Estimates, from a fitted model

# ML-estimated a lattice parameter [Å]
cubic Rb0.33Ni0.97Cr1.67F6 (Fd-3m, no. 227) is 9.62
tetragonal Co2TbBaO6 (P4/mmm, no. 123) is 3.887
La0.8Y0.2FeAsO (P4/nmm) is 4.025
cubic Fe4B6SeO12 (I-43m, no. 217) is 8.79
hexagonal Re0.92W0.08B2 (P6_3/mmc, no. 194) is 2.924